crystal & symmetry & case & method & result \\
\hline
RbCrTe₂ & R-3m, #166 & at 300 K & ML-DFT-r2SCAN & lattice thermal conductivity κ_pure of isotopically pure material 4 W/(m·K) \\
sodium cadmium phosphate & Pnma, #62 & at 300 K & ML-DFT-r2SCAN & lattice thermal conductivity κ_pure of isotopically pure material 2.7 W/(m·K) \\
CrSbS & P2₁3, #198 & at 300 K & ML-DFT-r2SCAN & lattice thermal conductivity κ_pure of isotopically pure material 14 W/(m·K) \\
Mg₂SnGeAs₄ & I-4, #82 & - & ML-DFT-r2SCAN & average LTC at room temperature excluding isotope scattering, from r2SCAN Boltzmann transport calculations 13 W/(m·K) \\
calcium pyroarsenate & Fd-3m, #227 & at 300 K & ML-DFT-r2SCAN & lattice thermal conductivity κ_pure of isotopically pure material 9 W/(m·K) \\
YBeCu₅O₅ & C2/c, #15 & temperature: 300 & ML-DFT-r2SCAN & average LTC at room temperature excluding isotope scattering, from r2SCAN Boltzmann transport calculations 3.1 W/(m·K) \\
Sc₃InTe₆ & C2, #5 & at 300 K & ML-DFT-r2SCAN & lattice thermal conductivity κ_pure of isotopically pure material 1.2 W/(m·K) \\
Ba₃Sr₂Ca₅Sn₅ & P2₁, #4 & - & ML-DFT-r2SCAN & average LTC at room temperature excluding isotope scattering, from r2SCAN Boltzmann transport calculations 0.8 W/(m·K) \\
Mn6OF11 & C2 & at 300 K & ML-r²SCAN+U & lattice thermal conductivity κ_pure of isotopically pure material 3 W/(m·K) \\
Ba₃HfV₂O₉ & R-3m, #166 & at 300 K & ML-r²SCAN+U & lattice thermal conductivity κ_pure of isotopically pure material 5 W/(m·K) \\
SrYIrSeF₇ & P-1, #2 & at 300 K & ML-DFT-r2SCAN & lattice thermal conductivity κ_pure of isotopically pure material 1.7 W/(m·K) \\
lutetium oxyfluoride & Pbcn, #60 & at 300 K & ML-DFT-r2SCAN & lattice thermal conductivity κ_pure of isotopically pure material 6 W/(m·K) \\
LaNb₃O₉ & C2, #5 & at 300 K & ML-DFT-r2SCAN & lattice thermal conductivity κ_pure of isotopically pure material 2.1 W/(m·K) \\
Mg₂PtO₄ & Imma, #74 & at 300 K & ML-DFT-r2SCAN & lattice thermal conductivity κ_pure of isotopically pure material 38 W/(m·K) \\
LiLa3GeS7 & P63 & temperature: 300 & ML-DFT-r2SCAN & average LTC at room temperature excluding isotope scattering, from r2SCAN Boltzmann transport calculations 2.5 W/(m·K) \\
ZnGe₆₄ & P-43m, #215 & at 300 K & ML-DFT-r2SCAN & lattice thermal conductivity κ_pure of isotopically pure material 25 W/(m·K) \\